The following values are all machine-learning estimates of the named functional's results, rather than calculations or measurements. Some random noise has been added.

Evaluating the neutral binding energy (referenced to the two isolated neutral defects, positive if pairing is favoured) for Bi on the N sublattice paired with the S_N substitutional defect at nearest-neighbour distance in bulk hexagonal BN with ML-predicted HSE06 gives 0.5 eV.
Property: defect binding energy (pair and separate parts all uncharged, positive means bound); system: a single S interstitial and the Bi-on-Se substitution side by side in WSe2 (P63/mmc); ML-predicted HSE06 value: -0.4 eV.
Modelling one Bi atom in place of a host P atom next to In on the Ga sublattice in zinc-blende GaP with ML-predicted HSE06, one finds that the pair stabilization energy (energy saved by combining two neutral defects into a neutral complex) is about 0.4 eV.
Within the ML-predicted HSE06 approximation, the neutral-state binding energy for the N interstitial in the first coordination shell of substitutional Cu on the Sn site in rutile SnO2 takes the value 2.5 eV.
In this work, the defect binding energy (pair and separate parts all uncharged, positive means bound) for a pair of adjacent defects in zinc-blende GaSb comprising a single Sc interstitial and interstitial N at the ML-predicted HSE06 level is 2.08 eV.
Method: ML-predicted HSE06; property: defect-pair binding energy (all species neutral, positive for attraction); structure: one Cl atom in place of a host N atom paired with a single Se atom replacing N at nearest-neighbour distance in AlN (P63mc); value: 0.0 eV.
In the ML-predicted HSE06 description of a defect pair in GaP (F-43m) with Zr at a site normally held by Ga next to one Co atom in an interstitial position, the neutral-pair binding energy is about 1.47 eV.
For substitutional S on the O site and an interstitial Au atom in adjacent positions in the In2O3 lattice, ML-predicted HSE06 gives the pair stabilization energy (energy saved by combining two neutral defects into a neutral complex) as -0.08 eV.
The pair binding energy (energy of the isolated neutral defects minus that of the neutral pair) obtained with ML-predicted HSE06 for monolayer MoS2 with the S monovacancy sitting right next to the Y_Mo substitutional defect is 2.2 eV.
